These calculated values have been blurred a little, so none is exact

compound, case, method, result
α-Al2O3, lanthanum atom occupying an aluminum site, approximate HSE06, transition level above valence band (+1/0) 1.47 eV
silicon, Bi_Si-Sb_Si complex, approximate HSE06, +1/0 level relative to the VBM 0.6 eV
bulk hexagonal BN, C on B's site next to C on B's site, approximate HSE06, ε(+2/+1) above the valence band maximum 2.09 eV
4H-SiC, missing C atom beside S in place of one C atom, approximate HSE06, transition level above valence band (+2/+1) 0.78 eV
α-quartz SiO2, Zr on Si's site next to a vacancy of O, approximate HSE06, position of the 0/-1 level above the VBM 6.44 eV
wurtzite GaN, Al atom occupying a Ga site paired with a N atom at an interstitial site, approximate HSE06, ε(+2/+1) above the valence band maximum 0.83 eV